Formula	Theory	Schottky barrier Φ_n [eV]
rutile-type MgF2(100) covered by Rh(001)	ML-r2SCAN+rVV10 with HSE06 band edges	3.22
ilmenite-type MgTiO3(10−14) covered by Ga(010)	ML-r2SCAN+rVV10 with HSE06 band edges	1.05
scheelite-type SrMoO4(112) covered by Sb(0001)	ML-r2SCAN+rVV10 with HSE06 band edges	1.27
rhombohedral trifluoride-type AlF3(10−10) covered by Pb(001)	ML-r2SCAN+rVV10 with HSE06 band edges	1.67
orthorhombic perovskite-type CaZrO3(001) covered by Cu(111)	ML-r2SCAN+rVV10 with HSE06 band edges	1.91
orthorhombic perovskite-type LaGaO3(010) covered by Zn(0001)	ML-r2SCAN+rVV10 with HSE06 band edges	2.33
CuZn(110) on BaF2(111) (fluorite structure)	ML-r2SCAN+rVV10 with HSE06 band edges	3.46
Al3Sc(111) on HfO2(210) (polar orthorhombic hafnia structure)	ML-r2SCAN+rVV10 with HSE06 band edges	1.99
wurtzite-type AlN(10−10) covered by Pd(001)	ML-r2SCAN+rVV10 with HSE06 band edges	3.61
Ca-terminated orthorhombic perovskite-type CaZrO3(010) covered by Rh(111)	ML-r2SCAN+rVV10 with HSE06 band edges	2.37
Al2O3(11−20) (corundum type) covered by Ga(010)	ML-r2SCAN+rVV10 with HSE06 band edges	3.14
NiAl(110) on CdF2(111) (fluorite structure)	ML-r2SCAN+rVV10 with HSE06 band edges	0.18
scheelite-type CaWO4(001) covered by V(110)	ML-r2SCAN+rVV10 with HSE06 band edges	1.13
HfO2(−111) (baddeleyite type) covered by Pt3Sn(111)	ML-r2SCAN+rVV10 with HSE06 band edges	2.50
Sr-terminated orthorhombic perovskite-type SrHfO3(101) covered by Ta(110)	ML-r2SCAN+rVV10 with HSE06 band edges	1.24
B-type pentoxide-type Nb2O5(100) covered by Al3Sc(111)	ML-r2SCAN+rVV10 with HSE06 band edges	0.32
wurtzite-type BeO(10−10) covered by Ag(001)	ML-r2SCAN+rVV10 with HSE06 band edges	5.08
X1 oxyorthosilicate-type La2SiO5(−101) covered by Cu(111)	ML-r2SCAN+rVV10 with HSE06 band edges	2.84
BN(0001) (layered boron nitride type) covered by CuPd(110)	ML-r2SCAN+rVV10 with HSE06 band edges	3.32
Ti(0001) on LiGaO2(010) (β-NaFeO2 structure)	ML-r2SCAN+rVV10 with HSE06 band edges	0.74
La-terminated X1 oxyorthosilicate-type La2SiO5(010) covered by Sb(0001)	ML-r2SCAN+rVV10 with HSE06 band edges	3.06
fluorite-type SrF2(110) covered by Al(111)	ML-r2SCAN+rVV10 with HSE06 band edges	2.62
Ag(001) on AlN(11−20) (wurtzite structure)	ML-r2SCAN+rVV10 with HSE06 band edges	2.97
Au(001) on Si-ended La2SiO5(010) (X1 oxyorthosilicate structure)	ML-r2SCAN+rVV10 with HSE06 band edges	3.03
Ru(0001) on Ga2O3(010) (β-gallia structure)	ML-r2SCAN+rVV10 with HSE06 band edges	1.14
rock salt-type KBr(001) covered by Ag(001)	ML-r2SCAN+rVV10 with HSE06 band edges	2.16
spinel-type MgAl2O4(001) covered by Rh(001)	ML-r2SCAN+rVV10 with HSE06 band edges	3.58
orthorhombic perovskite-type LaGaO3(010) covered by Nb(110)	ML-r2SCAN+rVV10 with HSE06 band edges	1.98
fluorite-type BaF2(111) covered by Zn(0001)	ML-r2SCAN+rVV10 with HSE06 band edges	3.26
Ca-terminated orthorhombic perovskite-type CaZrO3(010) covered by V(110)	ML-r2SCAN+rVV10 with HSE06 band edges	0.90
fluorite-type CeO2(111) covered by Pb(001)	ML-r2SCAN+rVV10 with HSE06 band edges	0.85
Sn(100) on Ga2O3(100) (β-gallia structure)	ML-r2SCAN+rVV10 with HSE06 band edges	0.50